Approximate values from a learned model for real and hypothetical materials (not simulated directly):

| formula | space group | functional | average phonon wavenumber [cm⁻¹] |
|---|---|---|---|
| rhombohedral Ra$_{2}$CaB$_{6}$O$_{12}$ | R-3, rhombohedral | ML-r²SCAN | 570 |
| Zn2TaN3 | Cmc21 | ML-r²SCAN | 358 |
| BaNb2O6 | P-31m | ML-r²SCAN | 343 |
| monoclinic Mg$_{6}$SeS$_{5}$ | C2/m, monoclinic | ML-r²SCAN | 218 |
| monoclinic Y$_{2}$IrAl$_{6}$ | P2$_{1}$/c, monoclinic | ML-r²SCAN | 214 |
| rhombohedral CaTi(BO$_{3}$)$_{2}$ | R-3, rhombohedral | ML-r²SCAN | 533 |
| tetragonal MgBeSi$_{2}$P$_{4}$ | I-4, tetragonal | ML-r²SCAN | 330 |
| triclinic RaZn$_{2}$(GaO$_{3}$)$_{2}$ | P-1, triclinic | ML-r²SCAN | 321 |